Hf$_{2}$Sc$_{2}$Ta$_{2}$GeO$_{14}$ (I$\bar{4}$2m) by ML-r²SCAN => predicted derivative of the smallest direct gap with respect to ln V -2.79 eV